Estimated by a model fitted to DFT

cubic sodium(100)/cubic chromium nitride (100) stack | ML-predicted r2SCAN+rVV10 (remark: this method failed a lab check: work of separation) | work of separation: 0.97 J/m²